# Learned estimates of DFT results

Within ML-r²SCAN, Ag2O3Te (P21/c, No. 14) is found to have a m_h of 3.3 m₀.
Within ML-r2SCAN+U+rVV10, the manganese platinum iodide MnPtI4 (P42/mcm, No. 132) is found to have a m_h of 1.45 m₀.
Within ML-r²SCAN, Cs7F18Rb5Tl3Y (Imm2, No. 44) is found to have a m_h of 2.28 m₀.
KNpH2Br8 (P-1) was studied in ML-r2SCAN+rVV10, where its m_h equals 9.0 m₀.
Ca4AsPBr2 (P2/m) was studied in ML-r2SCAN+rVV10, where its m_h equals 1.24 m₀.
Ca5N4Nb2S4 (C2/m, No. 12) was studied in ML-r2SCAN+rVV10, where its m_h equals 1.07 m₀.
RbSrBrCl2 (P4/mmm) was studied in ML-r2SCAN+rVV10, where its m_h equals 2.23 m₀.
Within ML-r2SCAN+rVV10, Br4Cl2Na2Os (C2/m, No. 12) is found to have a m_h of 2.40 m₀.
the tin iridium telluride Sn3Ir2Te3 (R-3, No. 148) was studied in ML-r2SCAN+rVV10, where its m_h equals 0.173 m₀.
Within ML-r²SCAN, Hg2Ga2S5 (C2) is found to have a m_h of 1.09 m₀.
Within ML-r²SCAN, O25P6Pb5 (R-3, No. 148) is found to have a m_h of 10.8 m₀.
Within ML-r²SCAN, NO3SnTa (Amm2, No. 38) is found to have a m_h of 1.42 m₀.
Ni(NH2SO3)2·4H2O (P-1) was studied in ML-r2SCAN+U+rVV10, where its m_h equals 12.6 m₀.
the potassium strontium cobalt fluoride K2SrCo3F12 (Pnma, No. 62) was studied in ML-r2SCAN+U, where its m_h equals 16.0 m₀.
Within ML-r²SCAN, AsIn6PS6 (C2, No. 5) is found to have a m_h of 1.34 m₀.
Within ML-r2SCAN+rVV10, averaged at 300 K, the aluminum tantalum oxide AlTaO4 (C2/m, No. 12) is found to have an average hole effective mass of 3.8 m₀.
Within ML-r2SCAN+rVV10, the cesium lithium yttrium bromide Cs2LiYBr6 (Cm, No. 8) is found to have a m_h of 2.20 m₀.
Within ML-r²SCAN, K2TcH9 (P-62m) is found to have a m_h of 10.2 m₀.
Rb2NaMoF6 (Fm-3m) was studied in ML-r2SCAN+U, where its m_h equals 13.3 m₀.
the rubidium lanthanum nickel oxide RbLa9Ni4O24 (I4/m, No. 87) was studied in ML-r²SCAN, where its m_h equals 4.9 m₀.
Within ML-r2SCAN, averaged at 300 K, over all directions, wurtzite-stannite Cu2GeMnS4 is found to have an average hole effective mass of 1.51 m₀.
As2O4Pd (C2, No. 5) was studied in ML-r2SCAN+rVV10, where its m_h equals 1.97 m₀.
the bismuth scandium telluride BiScTe3 (P2/m, No. 10) was studied in ML-r2SCAN+rVV10, where its m_h equals 0.46 m₀.
Within ML-r²SCAN, the barium calcium fluoride Ba2CaF6 (Immm, No. 71) is found to have a m_h of 5.3 m₀.
Within ML-r2SCAN+rVV10, C24H30N8O6Cu2 (P-1) is found to have a m_h of 13.1 m₀.
Ge2HfNiO7 (C2, No. 5) was studied in ML-r²SCAN, where its m_h equals 6.3 m₀.
Br20C16O2 (P-1, No. 2) was studied in ML-r2SCAN+rVV10, where its m_h equals 4.9 m₀.
PRbSe5Sr (P-3m1, No. 164) was studied in ML-r2SCAN+rVV10, where its m_h equals 1.21 m₀.
Within ML-r2SCAN+rVV10, the calcium hafnium zirconium sulfide Ca2HfZrS6 (Fm-3m, No. 225) is found to have a m_h of 0.66 m₀.
Within ML-r2SCAN+U, Fe3GdMo2O24P6 (P1, No. 1) is found to have a m_h of 18.5 m₀.
the barium strontium bromide BaSrBr4 (P-42c, No. 112) was studied in ML-r2SCAN+rVV10, where its m_h equals 2.22 m₀.
F5LuNi (P4/n, No. 85) was studied in ML-r²SCAN, where its m_h equals 22.3 m₀.